# Output of a DFT surrogate

When lead plutonium selenide (PbPu3Se6) (P21/m) is calculated with ML-r2SCAN+rVV10, the spin polarization P at the Fermi energy is 100 %. We ran ML-r²SCAN on Ba3La4Ge2PtSe2O12 (Pmn21) and found that its estimated change in the smallest direct energy gap per unit volumetric strain is -1.34 eV. When sodium protactinium fluoride (NaPaF6) (R-3m) is calculated with ML-r²SCAN, the effective hole mass along the crystallographic c axis is 3.2 m_0. We ran ML-r²SCAN on scandium yttrium sulfide (ScYS) (P4/nmm) and found that its interband ε2 at 0.5 eV is 39.0. We ran ML-r2SCAN+rVV10 on Rb2NaScCl6 (Fm-3m) and found that its ΔE(VB1–VB2) is 0.000 eV. When K2Cu(O2)Cl4 (I4/mmm) is calculated with ML-r2SCAN+rVV10, the mn* parallel to the (001) plane is 3.7 m_0. When BaLu4Ga2Pb2O14 (Cc) is calculated with ML-r²SCAN, the 66 component of the elastic stiffness tensor in Voigt notation is 61.6 GPa. We ran ML-r2SCAN+U on europium silicide (Eu2Si) (Pnma) and found that its ΘCW is 80 K. We ran ML-r²SCAN on LaY3Al8Zn2Au6 (P1) and found that its density of states at the Fermi level is 0.372 per eV per atom. When yttrium bismuth sulfide (YBiS3) (R3m) is calculated with ML-r2SCAN+rVV10, the zero-point energy is 32.3 meV atom⁻¹. When pyrochlore Bi2Ru2O7 (111) on an orthorhombic ScAlO3 (100) substrate is calculated with ML-r2SCAN+rVV10 with HSE06 band edges (remark: this method failed a lab check), the ΦBp is 3.28 eV. We ran ML-r²SCAN on the W-Co-Be compound WCoBe (Imma) and found that its modulus of hydrostatic compression is 250 GPa.